Estimated by a model fitted to DFT

Formula; Theory; Remark; Result
pyrochlore Bi2Ru2O7 (110)/monoclinic Nb2Se3 (10-1) interface; estimated r2SCAN+rVV10; -; separation work 1.28 J/m2
tetragonal Pd4Se (100)/face-centered cubic Ag (111) interface; estimated r2SCAN+rVV10; -; separation work 2.94 J/m2
cubic Sc3InN (110)/tetragonal FePt (101) interface; estimated r2SCAN+rVV10; -; separation work 2.61 J/m2
Os (0001)/anti-anatase-type Mo2N (100); estimated r2SCAN+rVV10; this method has passed no lab check, and failed one on pairs that react; ideal work of separation (W_sep) 4.39 J/m2
tetragonal AlGaAs2 (100) [zincblende (110)]/tetragonal RuIn3 (101) interface; estimated r2SCAN+rVV10; -; separation work 1.53 J/m2
Pt (001)/fluorite-type CeO2 (110); estimated r2SCAN+rVV10; this method failed a lab check: a work of adhesion's change between two substrates; ideal work of separation (W_sep) 1.66 J/m2
R-3m SrUO4(01-12) on P-1 Bi4O7(010); estimated r2SCAN+rVV10; -; separation work 0.57 J/m2
monoclinic MoO2 (100)/rocksaline MgMoN2 (0001) interface; estimated r2SCAN+rVV10; this method failed a lab check: work of separation; separation work 2.61 J/m2
orthorhombic NiGe (101)/orthorhombic LaRh (010) interface; estimated r2SCAN+rVV10; -; separation work 2.55 J/m2
tetragonal Sn (110)/tetragonal WSi2 (110) interface; estimated r2SCAN+rVV10; -; separation work 1.88 J/m2
tetragonal W5Si3 (100)/cubic K2PtCl6 (100) interface; estimated r2SCAN+rVV10; this method failed a lab check: work of separation; separation work 1 J/m2
Im-3m Nb(100) on P21/c La2SiO5(010); estimated r2SCAN+rVV10; this method failed a lab check: work of separation; separation work 1.39 J/m2
hexagonal Tc (10-11)/hexagonal AlB2 (0001) interface; estimated r2SCAN+rVV10; -; separation work 4.92 J/m2
tetragonal FeNi (100)/cubic Ir (110) interface; estimated r2SCAN+rVV10; -; separation work 4.95 J/m2
orthorhombic HfSi2 (010)/trigonal La2O3 (01-11) interface; estimated r2SCAN+rVV10; this method failed a lab check: work of separation; separation work 1.98 J/m2
L21 Co2MnAl (110)/cubic SrTl (110) interface; estimated r2SCAN+rVV10; -; separation work 2.26 J/m2
triclinic Nb2Se9 (010)/orthorhombic MoO3 (100) interface; estimated r2SCAN+rVV10; -; separation work 0.29 J/m2
orthorhombic Cu3Ge (001)/orthorhombic ZrPtGe (100) interface; estimated r2SCAN+rVV10; -; separation work 3.54 J/m2
hexagonal ZrB2 (10-11)/hexagonal MgB2 (10-11) interface; estimated r2SCAN+rVV10; -; separation work 5.02 J/m2
SiO2 (101) [P41212]/orthorhombic TlAgTe (001) interface; estimated r2SCAN+rVV10; -; separation work 1.6 J/m2
NiAs-type RhTe (10-11)/cubic LaH2 (111) interface; estimated r2SCAN+rVV10; -; separation work 1.73 J/m2
R-3m CdCN2(01-12) on Cmcm Ta3N5(110); estimated r2SCAN+rVV10; -; separation work 1.25 J/m2
orthorhombic BaZnF4 (010)/4H-CdBr2 (0001) interface; estimated r2SCAN+rVV10; -; separation work 0.21 J/m2
hexagonal CdS (10-10)/tetragonal LaOF (101) interface; estimated r2SCAN+rVV10; -; separation work 0.9 J/m2
hexagonal Zn (0001)/CsCl-type PrHg (111) interface; estimated r2SCAN+rVV10; -; separation work 1.75 J/m2
cubic MgPd (110)/monoclinic Pb2O3 (100) interface; estimated r2SCAN+rVV10; this method failed a lab check: work of separation; separation work 1.95 J/m2
P6/mmm LaGa2(0001) on P-3m1 TiSe2(0001); estimated r2SCAN+rVV10; -; separation work 2.26 J/m2
cubic HfN (100)/vacancy-ordered double perovskite Cs2ZrCl6 (100) interface; estimated r2SCAN+rVV10; this method failed a lab check: work of separation; separation work 0.34 J/m2
Tl (0001)/rutile-type MgF2 (110); estimated r2SCAN+rVV10; this method failed a lab check: a work of adhesion's change between two substrates; ideal work of separation (W_sep) 0.36 J/m2
tetragonal CoPt (101)/tetragonal WB (001) interface; estimated r2SCAN+rVV10; -; separation work 4.45 J/m2
cubic NiAl (110)/rhombohedral TlBiS2 (10-14) interface; estimated r2SCAN+rVV10; this method failed a lab check: work of separation; separation work 1.29 J/m2
trigonal SrGeTeO6 (11-20)/trigonal La2O3 (0001) interface; estimated r2SCAN+rVV10; -; separation work 1.57 J/m2